ML-r2SCAN+rVV10 gives cubic MgCu2(111)/cubic Cu2O(110) a shortest interatomic distance across the interface of 1.96 angstrom.

ML-r2SCAN and r2SCAN+rVV10 gives Ag2 Er2 Se3 Te1 in #2 an ionic permittivity of 8.0.